Surrogate-model predictions

At the ML-HSE06 level, sodium at a hafnium site paired with a copper atom at an interstitial site in m-HfO2 shows a binding energy (positive if they attract) (between neutral defects) of 7 eV. At the ML-predicted HSE06 level, the 1NN complex of C at an interstitial site with a single F atom replacing C in C in Fd-3m shows a pair binding energy for a Fermi level at mid-gap of 6.58 eV.